Estimates for ideal, clean interfaces

Crystal	Method	Remark	Result
B-terminated HfB2 (0001)/Fe (110) interface	surrogate r2SCAN+rVV10	this method has passed no lab check, and failed one on pairs that react	work of interfacial separation per unit area 5.1 J/m2
NbGe2 (0001) [P6222] on a Ba2In2O5 (100) [Ima2] substrate	surrogate r2SCAN+rVV10	this method failed a lab check: work of separation	interface separation energy 2.23 J/m2